Calculated results with some random noise added

approximate HSE06 predicts that the N_O-N_O complex in α-Al2O3 has a defect-pair binding energy for N_O(0) + N_O(0) → N_O–N_O(0) of 0.53 eV.

approximate HSE06 gives the Fe_Ti-V_O complex in tetragonal SrTiO3 (remark: sensitive to the host's soft mode; the perfect host can distort, which the reference lacks) a transition level for +4/+3 relative to the VBM of 0.72 eV.